## LaBaO$_x$N$_y$ glass (La:Ba = 73:27, O:N = 64:36)
ML-r²SCAN with HSE06's shift results
remark: a learned potential made the glass; this method failed a lab check
predicted Tauc gap: 2.6 eV

## Na$_2$SiP$_2$ in Ibam
ML-r²SCAN results
formation energy: -0.5 eV per atom

## AgYO2 in R-3m, rhombohedral, Mn dopant on an Y site
ML-HSE results
remark: further charges may be stable
transition level above valence band (+1/0): 0.9 eV

## AuPS2 in Pm
ML-r²SCAN+rVV10 results
hole mass: 0.6 m_e

## Zn$_2$O in P$\bar{4}$m2
ML-r²SCAN results
shear modulus: 27 GPa

## Cmcm hafnium disilicide (010)/6H silicon carbide (0001)B interface
ML-r²SCAN+rVV10 results
remark: this method failed a lab check
work of separation: 4.4 J/m²

## LaAu$_3$S$_6$ in R3m
ML-r²SCAN results
electronic permittivity: 8

## Cu2MgSnTe2S2 in P-1, temperature: 300
ML-r²SCAN results
mean lattice thermal conductivity with one isotope of each element at 300 K by the Boltzmann equation in r2SCAN: 4 W/(m K)

## I$\bar{4}$2m copper cadmium tin sulfide (001)/I4mm PZT 50/50 (110) [perovskite (100)] junction
ML-r²SCAN+rVV10 with HSE06 band edges results
valence offset (film less substrate): 0.4 eV

## HfSnO$_4$ in Cmmm, (131) facet, from the bulk band edges
ML-HSE results
ionization energy: 8.4 eV

## barium stannate/strontium zirconate interface, pseudomorphic on Ba$_{0.5}$Pb$_{0.5}$Sn$_{0.5}$Ti$_{0.5}$O$_3$(001)
an ML model of a dielectric-dependent hybrid+SOC results
remark: this method failed a lab check
hole barrier from the first layer into the second: -0.2 eV

## Y5AlZrSi5O21 in P1
ML-PBE0 results
formation energy: -3.4 eV per atom

## amorphous Hf53La38Bi9 oxide
ML-r²SCAN+rVV10 results
remark: a learned potential made the glass
Young's modulus: 102 GPa

## SiZrO$_x$N$_y$ glass (Si:Zr = 89:11, O:N = 50:50)
ML-r²SCAN with HSE06's shift results
remark: a learned potential made the glass; this method failed a lab check
predicted Tauc gap: 3.8 eV

## InGaP (In content 87.5%)/In$_{0.1875}$Al$_{0.8125}$As$_{0.4375}$P$_{0.5625}$ interface, pseudomorphic on In$_{0.25}$Al$_{0.75}$As(001)
ML-HSE06+SOC results
remark: this method failed a lab check
hole barrier from the first layer into the second: 0.1 eV

## amorphous Sc40As29Al25N6 oxynitride with 28% N
an ML model of a learned potential results
density: 3.9 g/cm³

## Ga$_5$Al$_3$Se$_{12}$ in R3m, neutral Se vacancy (V$_{Se}$), Se-rich
ML-r²SCAN+rVV10 results
formation energy: 1.7 eV

## Bi$_2$Cu$_2$O$_5$ in Pnma, at 300 K
ML-r²SCAN results
isotopically pure lattice thermal conductivity: 3.2 W/(m K)

## Fm$\bar{3}$m magnesium selenide (100)/F$\bar{4}$3m aluminum phosphide (110) junction
ML-r²SCAN+rVV10 with HSE06 band edges results
valence offset (film less substrate): -0.5 eV

## PrSnFeO$_5$ in C2/c, (110) facet, from the bulk band edges
ML-r²SCAN results
remark: 4f levels left out
ionization energy: 6.0 eV

## C$_{12}$H$_{10}$O$_4$PbS$_2$ in C2/c
ML-HSE results
predicted band gap: 3.0 eV

## LaCuS$_2$ in P2$_1$/c, Mg replacing Cu (Mg$_{Cu}$)
ML-HSE results
remark: further charges may be stable
transition level above valence band (+1/0): 2.2 eV

## Cu$_3$Au(111)–hafnium oxide ($\bar{1}$11) (baddeleyite structure) interface
ML-r²SCAN+rVV10 results
remark: this method failed a lab check
work of separation: 0.9 J/m²

## Zn2ScTaO6 in R3
ML-r²SCAN results
remark: without LO-TO splitting
highest zone-center phonon: 802 cm⁻¹